These calculated values have been blurred a little, so none is exact.

Property: interfacial segregation energy (Si bulk reference); system: Se substituting for Ge or Si at the Ge/Si(111) heterointerface (sheet concentration of 1.95×10¹⁴ atoms/cm²); approximate hybrid DFT (HSE06) value: about 0.01 eV.
With exchange and correlation described by approximate DFT (r2SCAN), the metastable (+1/0) level relative to the valence band maximum for the phosphorus-phosphorus pair (P_{Si}–P_{Si}) in sinoite (Si₂N₂O) is about 1.84 eV.
System: the fluorine-hafnium pair (F_{O}–Hf_{Al}) in alpha-Al₂O₃ (R3̄c) (remark: some electrons of F_O–Hf_Al(-3) may be the host's own; some electrons of Hf_Al(-2) may be the host's own); functional: approximate DFT (r2SCAN); Eb (F_{O}⁻¹ + Hf_{Al}⁻² -> (F_{O}–Hf_{Al})⁻³, positive if bound): 2.8 eV.
Approximate hybrid DFT (HSE06) predicts the (+3/+2) level relative to the valence band maximum for the nitrogen-silicon pair (N_{O}–Si_{Zr}) in monoclinic ZrO₂ to be about 1.9 eV.
Next is In_Al or In_Ga at the Al₀.₅Ga₀.₅As/GaAs(001) interface (sheet concentration of 0.78×10¹⁴ atoms/cm²), where approximate DFT (r2SCAN) puts the segregation energy E_seg from the GaAs interior at about -0.01 eV.
Turning to tetragonal LaOF(001)/orthorhombic PtF₄(100), the approximate r2SCAN+rVV10 separation work amounts to about 1.5 J/m².
What does approximate hybrid DFT (HSE06) give for the energy relative to the main interface site (As site, third atomic layer of GaAs) of Te incorporated on the As sublattice at the Al₀.₅Ga₀.₅As-on-GaAs(001) interface (sheet concentration of 1.56×10¹⁴ atoms/cm²)? about 0.1 eV.
[approximate r2SCAN+rVV10 with HSE06 band edges] The EF − Ev at the interface for the cubic ZrRh₃(110)/B3 BeTe(110) interface (remark: this method failed a lab check: a barrier's change between two metals on one substrate) is about 0.77 eV.
Our approximate DFT (r2SCAN) estimate of the energy barrier for migration within the (0 0 1) plane for migration of the vanadium interstitial in tetragonal SnO (2+ charge state, unpaired electrons: 3) is about 1.70 eV.
The predicted segregation energy E_seg from the Si₀.₂₅Ge₀.₇₅ interior for substitutional P on Ge or Si sites at the Ge/Si₀.₂₅Ge₀.₇₅(001) interface (sheet concentration of 0.79×10¹⁴ atoms/cm²) (remark: the alloy is an ordered stand-in), using approximate DFT (r2SCAN), is about 0.03 eV.
This section concerns Br in an interfacial interstitial site of the Ge-on-Si(110) heterostructure (sheet concentration of 1.59×10¹⁴ atoms/cm²) (remark: another sort of site lies lower), whose transfer energy from bulk Si to bulk Ge in approximate DFT (r2SCAN) is -0.28 eV.
Next is the tantalum–vacancy pair moving on the rhodium sublattice in fcc Rh, where approximate DFT (r2SCAN) puts the solute-vacancy binding energy (positive = attractive) at 0.0 eV.
For reference, the approximate r2SCAN+rVV10 with HSE06 band edges hole barrier from the film into the substrate for a cubic InSb(110)/monoclinic Sc₂Si₂O₇(010) stack is 4.01 eV.
For Se for Si in plane 3 (site 2, with 1 Ge and 3 Si as neighbours) at a contact of amorphous Ti0.33(Si,Ge)0.67 on Si0.5Ge0.5, sample 4, the electron Schottky barrier shift ΔφBn expected from approximate HSE06 (VASP, unrelaxed) is -0.3 eV.
Entry for Nb in the Mo matrix (T = 500 K): approximate DFT (r2SCAN) E_seg,min = about -0.5 eV.
